| formula | functional | work of adhesion W_adh for rigid separation [J m⁻²] |
|---|---|---|
| MoS2 monolayer supported on Fe(100) | ML-r2SCAN+rVV10 | 1.57 |
| MoSi2N4 monolayer supported on Bi(0001) | ML-r2SCAN+rVV10 | 0.24 |
| monolayer WSi2N4 on NbSe2 | ML-r2SCAN+rVV10 | 0.31 |
| ZrS3 monolayer supported on Au(110) | ML-r2SCAN+rVV10 | 0.71 |
| monolayer Bi2Te3 on IrTe2 | ML-r2SCAN+rVV10 | 0.31 |
| monolayer MoSSe (S side down) on Nb2CS2 | ML-r2SCAN+rVV10 | 0.35 |
| SnS2 monolayer supported on Ni(111) | ML-r2SCAN+rVV10 | 2.83 |
| PtSe2 monolayer supported on Sb(01-12) | ML-r2SCAN+rVV10 | 0.39 |
| GaS monolayer supported on Ta(111) | ML-r2SCAN+rVV10 | 5.84 |
| HfS2 monolayer supported on Ir(110) | ML-r2SCAN+rVV10 | 2.07 |
| SnS2 monolayer supported on IrO2(110) | ML-r2SCAN+rVV10 | 0.40 |
| monolayer MoS2 on PdTe2 | ML-r2SCAN+rVV10 | 0.28 |
| monolayer WSSe (Se side down) on Al(110) | ML-r2SCAN+rVV10 | 0.48 |
| InSe monolayer supported on In(101) | ML-r2SCAN+rVV10 | 0.35 |
| WSSe monolayer (S side down) supported on Sn(100) | ML-r2SCAN+rVV10 | 0.39 |
| HfSe2 monolayer supported on Nb(110) | ML-r2SCAN+rVV10 | 1.80 |
| Sb2Te3 monolayer supported on Ru(0001) | ML-r2SCAN+rVV10 | 1.99 |
| GaTe monolayer supported on TaC(100) | ML-r2SCAN+rVV10 | 0.56 |
| WSSe monolayer (Se side down) supported on IrTe2 | ML-r2SCAN+rVV10 | 0.31 |
| GaS monolayer supported on V(110) | ML-r2SCAN+rVV10 | 4.53 |
| ZrNCl monolayer supported on ZrSiS | ML-r2SCAN+rVV10 | 0.24 |
| ZrS2 monolayer supported on NiSi2(111) | ML-r2SCAN+rVV10 | 0.72 |
| monolayer HfS2 on Ag(100) | ML-r2SCAN+rVV10 | 0.78 |
| MoSSe monolayer (Se side down) supported on Pb(111) | ML-r2SCAN+rVV10 | 0.42 |